Predictions of a model fitted to DFT (not simulated directly).

[ML-r2SCAN+rVV10] C10H10Si5Pb in P-1, no. 2: θ_D = 352 K
[ML-r2SCAN shifted to the HSE06 gap] ordered Cd0.5Zn0.5F2 in I4/mcm, no. 140: direct absorption onset at α = 10 μm⁻¹ = 7.12 eV
[ML-r2SCAN] Zn3BaSe4 in I-42m, no. 121: maximum effective transverse piezoelectric stress constant of a clamped thin film = 0.188 C/m2
[ML-r2SCAN+rVV10 shifted to the HSE06 gap] TlKLa2Br8 in P2/m: direct absorption onset at α = 1 μm⁻¹ = 4.40 eV
[ML-r2SCANh, of the electrons alone, at long wavelengths] Sn2CsKTe3 in P63/mmc, no. 194: linear birefringence = 0.864
[ML-r2SCAN] Ti2TlSr3O9 in P3m1, no. 156: universal anisotropy index A^U = 0.107
[ML-r2SCAN+U] NpFeCd2O6 in P-1, no. 2: centroid of the phonon DOS = 282 cm-1
[ML-r2SCAN] Ni3Ti in P63/mmc, no. 194: F_vib including zero-point energy at 100 K = 38.0 meV atom⁻¹
[ML-r2SCAN] Pd5Zr4Sc in P4/mmm, no. 123: ε_2^inter(0.5 eV) = 80
[ML-r2SCAN+rVV10] PtNa2Si in I4/mmm, no. 139: cohesive energy with SOC = 3.48 eV per atom
[ML-r2SCAN] MnMgGe in P4/nmm, no. 129: F_vib including zero-point energy at 298 K = -12 meV atom⁻¹
[ML-r2SCAN] Gd3CO2 in P-3m1: minimum unscreened plasma energy over polarizations = 2.81 eV
[ML-r2SCAN+U] Mo3Ca2Se8 in P63mc, no. 186: max. atomic-sphere spin moment m_s = 1.24 μ_B
[ML-r2SCAN] AlCa3P3 in Pnma, no. 62: Debye temp. (from avg. phonon frequency) = 420 K
[ML-r2SCAN+rVV10] Se21H16O in P-1, no. 2: energy distance from the lowest conduction band to the next = 0.05 eV
[ML-r2SCAN] MnNiMg4 in I-4m2, no. 119: electronic DOS g(E_F) = 0.372 per eV per atom
[ML-HSE06 + SOC] AlGaAs (Al fraction 0.3125)/GaAsP (P fraction 0.5) heterojunction, coherently strained to (001)-oriented In0.3125Ga0.6875P: estimated band gap E_g of the first layer = 1.79 eV
[ML-r2SCAN+rVV10] Au2MnSb6 in P-31m, no. 162: ħω_p,min = 3.44 eV
[ML-r2SCAN] GaPt2Ca5 in I4/mcm, no. 140: Young modulus = 59 GPa
[ML-r2SCAN] Cu4SrGe6 in I-42m, no. 121: ε_2^inter(2 eV) = 25.4
[ML-r2SCAN] Ti2Mo18P12Pd in P-6m2, no. 187: ρ_0λ along the best axis = 16.1 ×10⁻¹⁶ Ω m²
[ML-r2SCAN] MgPbO3 in P21/c, (11-3) surface: estimated electronic band gap of the surface = 0.79 eV
[ML-r2SCAN] ScY3C2S2 in P3m1, no. 156: κ_ph,min = 1.24 W/m·K
[ML-r2SCAN] AlScOSe2 in Pca21, no. 29: I_IR of the strongest band = 906 km/mol